# Surrogate-model predictions for real and hypothetical materials (not simulated directly)

[ML-r2SCAN] ZnMnN2 [R-3m]: bulk over shear modulus = 2.2